Machine-learning estimates, not calculations

Within ML-estimated r²SCAN+rVV10, Zr3AlN(001) (Cmcm) deposited on LaH2(111) (Fm-3m) is found to have a separation work of 1.7 J/m2. Within ML-estimated r²SCAN+rVV10, Zr(0001)/CuAl2-structured Mo2B(101) (remark: this method has passed no lab check, and failed one on pairs that react) is found to have an ideal work of separation (W_sep) of 4.7 J/m2. Within ML-estimated r²SCAN+rVV10, BaNb4O6(001) (P4/mmm) deposited on RhSi(100) (P213) is found to have a separation work of 1.4 J/m2. Within ML-estimated r²SCAN+rVV10, PdSb2(100) (Pa-3) deposited on PtSn(10-11) (P63/mmc) is found to have a separation work of 1.8 J/m2. Fe3Al2Si4(001) (Cmcm) deposited on BaAg2(112) (Imma) was studied in ML-estimated r²SCAN+rVV10, where its separation work equals 2.1 J/m2. Within ML-estimated r²SCAN+rVV10, R-3m Bi(0001) on Pm-3m SrTiO3(100) (remark: this method failed a lab check: work of separation) is found to have a separation work of 0.4 J/m2. CuZn(110)/rock salt-structured LiF(001) was studied in ML-estimated r²SCAN+rVV10 (remark: this method failed a lab check: a work of adhesion's change between two substrates), where its ideal work of separation (W_sep) equals 0.3 J/m2. Within ML-estimated r²SCAN+rVV10, ThCl4(100) (I41/amd) deposited on MgI2(0001) (P-3m1) is found to have a separation work of 0.2 J/m2. Ni2Si(001) (Pnma) deposited on FeAl3Si2(001) (Pbcn) was studied in ML-estimated r²SCAN+rVV10, where its separation work equals 3.7 J/m2. Within ML-estimated r²SCAN+rVV10, Ag(100) (Fm-3m) deposited on Nd2O2Se(0001) (P-3m1) (remark: this method failed a lab check: work of separation) is found to have a separation work of 0.8 J/m2. Within ML-estimated r²SCAN+rVV10, CuPd(110)/CrB-structured VB(101) (remark: this method has passed no lab check, and failed one on pairs that react) is found to have an ideal work of separation (W_sep) of 3.8 J/m2. Within ML-estimated r²SCAN+rVV10, Ti2O(10-10) (P-3m1) deposited on C(0001) (P63/mmc) is found to have a separation work of 1.5 J/m2. Cu2GeTe3(121) (Imm2) deposited on Pd(100) (Fm-3m) was studied in ML-estimated r²SCAN+rVV10, where its separation work equals 2.8 J/m2. Within ML-estimated r²SCAN+rVV10, Al(111) (Fm-3m) deposited on Ti5Te4(100) (I4/m) is found to have a separation work of 0.6 J/m2. Within ML-estimated r²SCAN+rVV10, VP(10-10) (P63/mmc) deposited on ZrRu(110) (Pm-3m) is found to have a separation work of 3.6 J/m2. Within ML-estimated r²SCAN+rVV10, Co(110) (Fm-3m) deposited on Nb5Si3(110) (I4/mcm) is found to have a separation work of 4.3 J/m2. P63/mmc Mo2GaC(10-12) on P-3m1 CaMg2N2(0001) was studied in ML-estimated r²SCAN+rVV10 (remark: this method failed a lab check: work of separation), where its separation work equals 2.2 J/m2. Within ML-estimated r²SCAN+rVV10, NaLuS2(0001) (R-3m) deposited on Na2S(111) (Fm-3m) is found to have a separation work of 0.7 J/m2. Within ML-estimated r²SCAN+rVV10, Pm-3m RuAl(111) on Im-3m V(111) is found to have a separation work of 8.1 J/m2. CdF2(110) (Fm-3m) deposited on InGaN2(100) (Pmc21) [wurtzite (11-20)] was studied in ML-estimated r²SCAN+rVV10, where its separation work equals 1.5 J/m2. CaCrO4(100) (I41/amd) deposited on ThCu2P2(10-11) (P-3m1) was studied in ML-estimated r²SCAN+rVV10, where its separation work equals 0.8 J/m2. LaCd(100) (Pm-3m) deposited on KI(100) (Fm-3m) was studied in ML-estimated r²SCAN+rVV10 (remark: this method failed a lab check: work of separation), where its separation work equals 0.4 J/m2. Within ML-estimated r²SCAN+rVV10, Sb(01-15) (R-3m) deposited on TiO2(100) (P42/mnm) (remark: this method failed a lab check: work of separation) is found to have a separation work of 0.3 J/m2. CuAu(101)/MnP-structured PdSi(011) was studied in ML-estimated r²SCAN+rVV10 (remark: this method has passed no lab check, and failed one on pairs that react), where its ideal work of separation (W_sep) equals 2.4 J/m2.